Estimates, from a fitted model

Columns: ML-estimated thermal expansion coefficient [10⁻⁶/K]; ML-estimated average atomic volume [Å³]; ML-estimated highest zone-centre phonon frequency [cm⁻¹]; ML-estimated thermal conductivity [W/mK]
Cd$_2$Pr$_2$O$_7$: 10.2, 14.20, 624, 2.48
I41/amd Cs0.6K0.4BrO4: 48.7, 18.64, 911, 1.27
Mn$_{2.97}$Y$_{0.03}$Sb$_{1.5}$Bi$_{0.5}$: 21.5, 19.93, 224, 2.35
CuB3Mo3: 7.2, 10.52, 683, 32.2
AlZr$_3$Si$_2$: 9.2, 18.09, 424, 20.5
RbPrO$_2$: 13.2, 18.94, 426, 2.57
SrNd$_2$Mo$_4$O$_{16}$: 9.9, 14.81, 939, 1.79
Li0.1Mg0.9: 26.8, 22.8, 315, 85
Be$_{0.3}$Mg$_{0.7}$O: 10.2, 8.76, 758, 19.0
Tb$_2$Se$_3$: 13.0, 24.7, 212, 1.36
KGd(TeO4)2: 12.0, 14.45, 796, 2.78
Na0.4Li0.6AgN2O6: 33.1, 12.23, 1416, 0.88
Ta0.55Mn2.45: 14.1, 13.01, 329, 9.9
Gd$_2$Ge$_5$NiFe$_3$O$_{17}$: 7.5, 12.25, 857, 2.43
NaBe$_4$As$_3$: 17.3, 16.12, 569, 7.9
BaMnSi: 14.5, 26.1, 329, 3.22